crystal	method	free energy change per solute atom on segregation from the bulk to grain boundaries [eV]
Bi in Co at 900 K	ML-r2SCAN	-1.05
B-doped Co at 500 K	ML-r2SCAN	-1.48
Hf-doped Cu at 750 K	ML-r2SCAN	-0.83
Cr-doped Pd at 550 K	ML-r2SCAN	-0.06
Zn-doped Ag at 850 K	ML-r2SCAN	-0.14
Se-doped Ta at 550 K	ML-r2SCAN	-1.69
B-doped Ni at 800 K	ML-r2SCAN	-1.59
Zn-doped Co at 800 K	ML-r2SCAN	-0.16